Surrogate-model predictions

With surrogate r2SCAN+rVV10, we obtain for L21 Co2MnAl(110) on half-Heusler LiZnN(110) (remark: this method failed a lab check: work of separation) an ideal work of separation of 2.6 J m⁻².
Calculations on P-3m1 TiTe2(0001) on Fm-3m PrH2(111) with surrogate r2SCAN+rVV10 yield an ideal work of separation of 1.4 J m⁻².
With surrogate r2SCAN+rVV10, we obtain for face-centered cubic Ag(110) on rock-salt KF(100) (remark: this method failed a lab check: work of separation) an ideal work of separation of 0.3 J m⁻².
Calculations on Pd(111) on a Ta2B(101) substrate with surrogate r2SCAN+rVV10 (remark: this method has passed no lab check, and failed one on pairs that react) yield an ideal work of separation of 4.9 J m⁻².
With surrogate r2SCAN+rVV10, we obtain for tetragonal InBi(102) on rhombohedral HgIn(01-12) an ideal work of separation of 0.7 J m⁻².
With surrogate r2SCAN+rVV10, we obtain for trigonal HfTe2(0001) on fcc Pt(111) an ideal work of separation of 1.2 J m⁻².
With surrogate r2SCAN+rVV10, we obtain for P6/mmm ThNi2(0001) on P63/mmc C(0001) an ideal work of separation of 1 J m⁻².
With surrogate r2SCAN+rVV10, we obtain for trigonal Ni2In3(01-11) on tetragonal ZnSiAs2(110) (remark: this method failed a lab check: work of separation) an ideal work of separation of 1.3 J m⁻².